Learned estimates of DFT results for possibly hypothetical materials (not calculations):

When amorphous Ge64Se36 is calculated with ML-r²SCAN (remark: a learned potential made the glass), the static dielectric constant is 21.

When ZnTe/GaAs0.375Sb0.625 on ZnTe(001) is calculated with ML-HSE06 + spin-orbit coupling (remark: this method failed a lab check), the valence band offset of ZnTe with respect to GaAs₀.₃₇₅Sb₀.₆₂₅ is -0.6 eV.